# Values estimated by a neural network for known or invented materials (not calculations)

| crystal | symmetry | functional | bulk elastic modulus [GPa] |
|---|---|---|---|
| orthorhombic ZnY2Au3In3 | Amm2 | ML-r2SCAN meta-GGA | 95 |
| orthorhombic CaTi2N3 | Pnma | ML-r2SCAN meta-GGA | 189 |
| hexagonal rhenium tetraboride | P6_3/mmc | ML-r2SCAN meta-GGA | 315 |
| V2Ga8Ge3O20 | R3m | ML-r2SCAN+U | 175 |
| monoclinic Zn3Co2SiNi2 | P2/m | ML-r2SCAN meta-GGA | 170 |
| triclinic C14H14N2NiO5Se2 | P-1 | ML-r2SCAN+rVV10 | 17.8 |
| Zr6AgAl | Pm-3 | ML-r2SCAN meta-GGA | 105 |
| Al4Ga2Ag5GeMo2 | R3m | ML-r2SCAN meta-GGA | 115 |
| orthorhombic Mn5VIr6 | Immm | ML-r2SCAN meta-GGA | 224 |
| cubic TaZnNi3Sb3O14 | Fd-3m | ML-r2SCAN meta-GGA | 200 |
| monoclinic Al9Fe4Os6Rh6 | Pm | ML-r2SCAN meta-GGA | 226 |
| monoclinic CeTi5Te2C2S2 | P2_1/m | ML-DFT (PBEsol) | 117 |